ML estimates for real and hypothetical materials (not first-principles results):

At the ML-r2SCAN level, rhombohedral YGa3(BO3)4 (#155) shows a vibrational free energy (298 K) of 82 meV/atom.
According to ML-r2SCAN, shandite-type Co3In2S2 has a vibrational free energy (298 K) of -9 meV/atom.
According to ML-r²SCAN+rVV10, trigonal MgCa2As2 (#164) has a vibrational free energy (298 K) of -22 meV/atom.
According to ML-r²SCAN+rVV10, monoclinic V18Sb3Te22 (#12) has a vibrational free energy (298 K) of -33 meV/atom.
According to ML-r2SCAN, Dy9Lu6Be5Cr5O35 (P63) has a vibrational free energy (298 K) of 45 meV/atom.
According to ML-r²SCAN+rVV10, Ba6PdS5 (C2/m) has a vibrational free energy (298 K) of -48 meV/atom.
At the ML-r²SCAN+rVV10 level, monoclinic Sr3YP3 (#4) shows a vibrational free energy (298 K) of -26 meV/atom.
At the ML-r²SCAN+rVV10 level, tetragonal Sr5P2O2 (#123) shows a vibrational free energy (298 K) of -22 meV/atom.
According to ML-r²SCAN+U, orthorhombic Ta3Fe8 (#55) has a vibrational free energy (298 K) of -6 meV/atom.
At the ML-r²SCAN+rVV10 level, tetragonal BiOI (#129) shows a vibrational free energy (298 K) of -34 meV/atom.
At the ML-r2SCAN level, HfMnAl2Cr6S16 (I222) shows a vibrational free energy (298 K) of 13 meV/atom.
At the ML-r²SCAN+rVV10 level, Bi17Te2 (R-3m) shows a vibrational free energy (298 K) of -91 meV/atom.
At the ML-r2SCAN level, tetragonal NaNdTe2 (#141) shows a vibrational free energy (298 K) of -61 meV/atom.
At the ML-r2SCAN level, rhombohedral AgIrS2 (#166) shows a vibrational free energy (298 K) of -7 meV/atom.
At the ML-r²SCAN+U level, Cu2KCrO4 (P-3m1) shows a vibrational free energy (298 K) of 33 meV/atom.
According to ML-r²SCAN+rVV10, trigonal CdSn2Te3 (#164) has a vibrational free energy (298 K) of -80 meV/atom.
At the ML-r²SCAN+U level, trigonal Ca3MnSn2O9 (#164) shows a vibrational free energy (298 K) of 35 meV/atom.
According to ML-r2SCAN, triclinic Ac2Ti4O11 (#1) has a vibrational free energy (298 K) of 38 meV/atom.
At the ML-r²SCAN+U level, 1:2 ordered perovskite Ba3CoTa2O9 shows a vibrational free energy (298 K) of 21 meV/atom.
According to ML-r2SCAN, monoclinic LaP5 (#11) has a vibrational free energy (298 K) of 6 meV/atom.
According to ML-r2SCAN, tetragonal Ca2SeS (#122) has a vibrational free energy (298 K) of -22 meV/atom.
At the ML-r²SCAN+rVV10 level, MgHgTe2 (P-4m2) shows a vibrational free energy (298 K) of -63 meV/atom.
According to ML-r²SCAN+U, monoclinic NaMn3Si2S12 (#15) has a vibrational free energy (298 K) of 6 meV/atom.
According to ML-r2SCAN, orthorhombic ZrMnAs (#62) has a vibrational free energy (298 K) of -10 meV/atom.